Estimated by a model fitted to DFT

ML-HSE06 predicts that Sr substituting for Ga beside substitutional Ca on the Ga sublattice in wurtzite GaN in P63mc has a binding energy (attraction positive) for Ca_Ga(0) + Sr_Ga(0) → Ca_Ga–Sr_Ga(0) of 0.4 eV. surrogate HSE06 gives Ga on Al's site next to Ta on Al's site in corundum (Al2O3) a charge-conserving binding energy for Ga_Al(0) + Ta_Al(-1) → Ga_Al–Ta_Al(-1) of 0.83 eV. surrogate HSE06 predicts that interstitial H in the first coordination shell of C on the Al sublattice in wurtzite AlN (remark: shallow levels aren't counted) has a transition level below conduction band (0/-2) of 0.93 eV. ML-estimated HSE06 predicts that a nearest-neighbor pair of an extra, interstitial Ni atom and the Ge vacancy in rutile GeO2 (remark: shallow levels aren't counted) has a position of the 0/-1 level above the VBM of 1.37 eV. estimated HSE06 gives the nearest-neighbour configuration of interstitial Be and N at a site normally held by Si in silicon a binding energy when E_F lies at the conduction band's bottom of 1.66 eV.